These calculated values have been blurred a little, so none is exact

According to approximate HSE06, the first-neighbour pair formed by substitutional W on the Hf site and the V_O defect in monoclinic HfO2 (space group P21/c) has a E(+2/+1) − E_VBM of 3.3 eV.